Machine-learning estimates, not calculations

We ran ML-predicted HSE06 hybrid DFT on N on C's site next to Te on Si's site in 4H-SiC (P63mc) and found that its pair binding energy (neutral defects, energy cost of separating the pair) is 1.37 eV.
We ran ML-HSE06 hybrid DFT on Fe on Ga's site next to interstitial Cr in wurtzite GaN (P63mc) and found that its pair binding energy (Fermi energy at the conduction band edge, energy cost of separating the pair) is 1.1 eV.
We ran estimated HSE06 hybrid DFT on the Li–Ta complex (LiAl–TaAl) in α-Al₂O₃ (remark: shallow levels aren't counted) and found that its trap level E_t − E_v (-1/-2) is 6.88 eV.
When the Al–Mn complex (AlHf–MnHf) in ferroelectric orthorhombic HfO₂ is calculated with estimated HSE06 hybrid DFT (remark: shallow levels aren't counted), the trap level E_t − E_v (+1/0) is 1.06 eV.
We ran ML-HSE06 hybrid DFT on the Li–S complex (LiGe–SO) in α-quartz GeO₂ (remark: shallow levels aren't counted) and found that its trap level E_t − E_v (+1/-1) is 2.77 eV.
When P on Ga's site next to interstitial Li in zinc-blende GaAs (F-43m) is calculated with ML-HSE06 hybrid DFT, the pair binding energy ((P_Ga–Liᵢ)• from P_Ga× + Liᵢ•, energy cost of separating the pair) is 0.39 eV.
When Ga on Si's site next to Ru on Si's site in zinc-blende SiGe (F-43m) (an ordered alloy) is calculated with ML-estimated HSE06 hybrid DFT, the pair binding energy (neutral defects, energy cost of separating the pair) is 0.86 eV.
We ran estimated HSE06 hybrid DFT on the Na–Y complex (NaIn–YGa) in CuAu-I ordered In₀.₅Ga₀.₅As (modeled as an ordered alloy) and found that its pair binding energy ((Na_In–Y_Ga)× from Na_In× + Y_Ga×, energy cost of separating the pair) is 0.18 eV.
We ran ML-estimated HSE06 hybrid DFT on the As–Nb complex (AsC–NbC) in cubic diamond (C) and found that its pair binding energy (neutral defects, energy cost of separating the pair) is 2.14 eV.
We ran surrogate HSE06 hybrid DFT on vacancy-mediated Sr diffusion on the Ga sublattice in β-Ga₂O₃ (net charge -4) and found that its migration barrier is 2.37 eV.
When the C–N complex (C_Ge–Nᵢ) in Ge-I is calculated with surrogate HSE06 hybrid DFT (remark: shallow levels aren't counted), the trap level E_t − E_v (0/-1) is 0.57 eV.
When the Ta–Ti complex (TaLa–TiLa) in hexagonal La₂O₃ (P3̄m1, #164) is calculated with estimated HSE06 hybrid DFT (remark: shallow levels aren't counted), the trap level E_t − E_v (-1/-3) is 5.08 eV.
When Ni migration by the interstitial mechanism in ZrO2 (P21/c) (monoclinic, charge +1) is calculated with ML-estimated r2SCAN meta-GGA, the migration barrier is 2.51 eV.
We ran ML-predicted HSE06 hybrid DFT on diffusion of interstitial I in wurtzite BeO (net charge 0) and found that its migration barrier is 1.58 eV.
We ran ML-estimated HSE06 hybrid DFT on Hf migration by the interstitial mechanism in ZnS (F-43m) (zinc-blende, charge +4) and found that its migration barrier is 1.79 eV.
We ran ML-HSE06 hybrid DFT on Li on La's site next to Sr on La's site in rhombohedral LaAlO3 (R-3c) and found that its pair binding energy ((Li_La–Sr_La)′′′ from Li_La′′ + Sr_La′, energy cost of separating the pair) is -0.16 eV.